Approximate values from a learned model.

Within ML-r2SCAN, IrAg on a-ZrO2 (remark: a learned potential made the glass; this method failed a lab check) is found to have an effective metal work function of 4.15 eV. Within ML-r²SCAN+rVV10, orthorhombic RaGeO3(001) (Pmma, no. 51) (from the bulk band edges) is found to have an IP of 5.58 eV. The (115) surface of Ba5Zn2Sn3 (Fmmm) was studied in ML-r2SCAN, where its vacuum work function equals 2.74 eV. orthorhombic Pm2Se3 (Pnma, no. 62) (at 300 K) was studied in ML-r2SCAN, where its lattice thermal conductivity without isotope scattering equals 2.25 W m-1 K-1. PdHf11O24 (P1) was studied in ML-r2SCAN, where its high-frequency dielectric constant ε_∞ (r2SCAN) equals 5.20. The (20-1) surface of CsLaSiO4 (P21/m) (from the bulk band edges) was studied in ML-HSE06, where its IP equals 5.38 eV. Within ML-r2SCAN, Cd in Ni at 850 K is found to have a grain boundary segregation free energy of -0.72 eV. largely disordered Hf3Cu on a-Al2O3 was studied in ML-r2SCAN (remark: a learned potential made the glass; this method failed a lab check), where its effective metal work function equals 3.66 eV.